According to ML-r2SCAN+D3, amorphous As–Sb–Te–Se (43 at.% As, 15 at.% Sb, 9 at.% Te and 33 at.% Se) (remark: a learned potential made the glass) has a predicted energy gap excluding band tails of 1.36 eV.
At the ML-r2SCAN level, trigonal CdGe<sub>3</sub>O<sub>6</sub> (space group No. 149) shows a predicted band gap E<sub>g</sub> of 2.37 eV.